Machine-learning estimates, not calculations

With ML-predicted HSE06, we obtain for Al on Ga's site next to interstitial Cu in wurtzite GaN (remark: shallow levels aren't counted) a transition level above valence band (+2/+1) of 0.58 eV. With estimated HSE06, we obtain for the first-neighbour pair formed by interstitial Na and Sb on the Si sublattice in β-Si3N4 a binding energy (positive if they attract) (between neutral defects) of 3.46 eV. Calculations on mobile interstitial H in the -1 charge state in GeO2 (α-quartz) with surrogate r2SCAN yield a diffusion barrier of 0.88 eV. With ML-HSE06, we obtain for a complex of Br occupying one N site and the Na_B substitutional defect at nearest-neighbour separation in c-BN a binding energy (positive if they attract) (Br_N(+2) + Na_B(-2) → Br_N–Na_B(0)) of 3.44 eV. Calculations on a nearest-neighbor pair of silicon in place of one aluminum atom and a C_La substitution in rhombohedral LaAlO3 with ML-estimated HSE06 (remark: shallow levels aren't counted) yield a location of ε(-3/-4) above the valence band edge of 4.9 eV. Calculations on the first-neighbour pair formed by substitutional Ca on the Al site and the Al monovacancy in theta-Al2O3 with ML-HSE06 (remark: shallow levels aren't counted) yield a transition level for +2/+1 relative to the VBM of 0.3 eV. With ML-predicted HSE06, we obtain for Y substituting for Al paired with As on the N sublattice at nearest-neighbour distance in wurtzite AlN (remark: shallow levels aren't counted) a ε(+1/0) above the valence band maximum of 1.59 eV. Calculations on Ag substituting for Ca in the first coordination shell of substitutional Ge on the Ca site in fluorite CaF2 with estimated HSE06 yield a stabilization energy of the pair in Ag_Ca(+1) + Ge_Ca(+2) → Ag_Ca–Ge_Ca(+3) of -0.1 eV.